Estimated by a model fitted to DFT

ML-HSE06 run on monoclinic HfO2, Al on Hf's site next to interstitial Mn finished: fixed-charge binding energy (q = +2) = 2.07 eV
ML-predicted HSE06 run on α-Al2O3, K atom at an interstitial site beside C in place of one Al atom finished: binding energy, neutral complex from neutral partners = 4.59 eV
ML-estimated HSE06 run on crystalline InGaZnO4, with Ga and Zn ordered in rows, nearest-neighbor pair of lutetium on the gallium site and silver at a gallium site finished: binding energy of the pair in charge state -1 = 0.18 eV
ML-HSE06 run on ZrO2 (P42/nmc), In_Zr with a neighbouring V_Zr [-5], tetragonal finished: migration barrier = 2.77 eV